Estimates, from a fitted model

Columns: ML-estimated fundamental band gap [electron volts]; ML-estimated Young modulus [GPa]; ML-estimated high-frequency relative permittivity; ML-estimated energy of formation [eV atom⁻¹]; ML-estimated volume per atom [Å³]
MgNb0.4As1.6O6: 3.93 100 3.08 -2.07 13.15
Hg4BeGa2Se1.2Te6.8: 0.89 46 10.1 -0.33 29.7
EuCu1.2Ag0.8GeS4: 2.28 62 6.5 -0.96 21.3
O29 Si1 Sr12 V6: 3.46 100 3.42 -3.11 15.10
LuVO3.85S0.15: 1.94 180 4.50 -3.05 11.92
Nb1 O19 Pr6 Ru4: 0.67 160 6.6 -2.69 12.86
Gd1 O8 Rb1 Te3: 3.46 53 3.94 -1.85 17.40
Mn3 O11 Te1 V2: 2.06 100 4.28 -2.09 12.73